Estimates, from a fitted model

For each compound: ML-estimated bandgap [electronvolts]; ML-estimated Debye temperature [kelvin]; ML-estimated isotropic shear modulus [GPa]; ML-estimated thermal conductivity [W/(m K)]; ML-estimated bulk modulus [GPa]
PtI₂O₆ 2.0 230 25.3 3.5 45.4
Ba3BiSe3S6 1.7 210 19.4 0.67 34.1
Sr₃LaNiO₆ 1.1 370 54 1.4 113
Cmcm CsPrMgSe3 2.8 180 14.3 0.9 24.3
GeS₀.₉Se₀.₁ 1.5 270 22.2 1.5 36.4
Na₂Tl₃Sb₃S₇ 1.8 160 11.4 0.66 21.9
monoclinic Cu₂TeTiO₇ (P2₁) 2.4 450 58 2.9 112
Tb₉Sb₃PbSe₁₅I₈ 1.5 170 16.7 0.64 34.7
monoclinic BaS₄O₁₃ (C2/c) 7.1 270 12.2 1.4 23.3
Hg₃(OI)₂ 2.2 110 10.4 0.63 33.6
Cmc21 BaSrMgP0.06Sb1.94 1.0 210 20.8 0.9 33.2
RbLaSiO₄ 6.8 380 39.0 1.8 76
CaBiO₂Br 3.4 220 21.6 1.5 44.8
Rb₂NaGaI₆ 2.2 110 5.3 0.39 11.8
Sr3Ta2CuO9 2.7 380 69 2.7 147
RbB₅FeO₉ 3.3 510 37.8 3.6 71
KSmCdS₃ 3.1 230 19.3 1.5 35.0
tetragonal NiBi₂O₄ (P4/ncc) 2.4 250 29.9 2.0 64
LiTiFeAs₄O₁₄ 2.6 450 40.4 3.0 74
Cs₀.₉Tl₀.₁Tb₂Ag₃Te₅ 1.2 160 17.2 0.47 33.7
NaSmTe₂ 2.0 190 18.2 1.6 29.9
Bi₀.₃Fe₁.₇O₃ 2.0 480 66 4.8 173
Ti₀.₀₅Hf₀.₉₅Se₂ 1.0 190 23.8 4.4 36.1
trigonal CaOs₀.₀₂Cd₁.₉₈Sb₂ (P3̄m1) 0.51 210 20.7 1.7 44.9
W₆C₀.₃Al₀.₇O₁₅ 1.2 390 69 4.4 174
In0.62Al1.38O3 5.1 660 98 9 196
Sb2Se2.14S0.86 1.3 180 15.0 0.9 29.1
La₄Ge₂.₃Si₀.₇S₆O₆ 3.6 320 35.0 1.8 76
Li₀.₉₉Na₀.₀₁AgO 2.2 270 21.8 2.5 60
KAg₂PO₄ 3.2 250 18.0 1.2 69
Na₄Re₂OCl₁₀ 1.7 180 8.7 0.80 20.0
IrPO 2.3 460 145 21 271